Machine-learning estimates, not calculations

Q: What does ML-estimated r2SCAN+rVV10 give for the ε-TaN-structured TaN(101̄1)–Pt(111) interface (remark: this method has passed no lab check, and failed one on pairs that react)?
A: The work of separation is 4 J/m².

Q: What does ML-estimated r2SCAN+rVV10 give for orthorhombic ScSi(010)/orthorhombic WTe₂(001)?
A: The work of separation is 1.02 J/m².